Estimated by a model fitted to DFT

{"compound": "CoPt(100) [P4/mmm]/PdSe2(001) [Pbca] junction", "method": "estimated r2SCAN+rVV10", "remark": "this method failed a lab check: work of separation", "interfacial work of separation [J m-2]": 1.9}
{"compound": "ScTe(10-10) [P63/mmc]/Be(0001) [P63/mmc] junction", "method": "estimated r2SCAN+rVV10", "interfacial work of separation [J m-2]": 0.9}
{"compound": "P-4m2 AlInAs2(001) [zincblende (100)] on P63mc InN(11-20)", "method": "estimated r2SCAN+rVV10", "interfacial work of separation [J m-2]": 1.6}
{"compound": "P6/mmm YSi2(10-10) on P4/mmm PdHg(110)", "method": "estimated r2SCAN+rVV10", "interfacial work of separation [J m-2]": 1.9}
{"compound": "TiB2(0001) [P6/mmm]/MgB9N(01-15) [R-3m] junction", "method": "estimated r2SCAN+rVV10", "remark": "this method failed a lab check: work of separation", "interfacial work of separation [J m-2]": 5.2}
{"compound": "Sr2Si(100) [Pnma]/B(01-12) [R-3m] junction", "method": "estimated r2SCAN+rVV10", "interfacial work of separation [J m-2]": 2.3}
{"compound": "TaN(10-10) [P-6m2]/Ba2PbO4(112) [I4/mmm] junction", "method": "estimated r2SCAN+rVV10", "remark": "this method failed a lab check: work of separation", "interfacial work of separation [J m-2]": 1.9}
{"compound": "I-43d Y2C3(100) on Pm-3m TmTl(100)", "method": "estimated r2SCAN+rVV10", "interfacial work of separation [J m-2]": 2.7}